| Crystal | Theory | Remark | Density [g/cm³] |
|---|---|---|---|
| amorphous Ge36Si4Te45Se15 | ML-r2SCAN+rVV10 | a learned potential made the glass | 5.1 |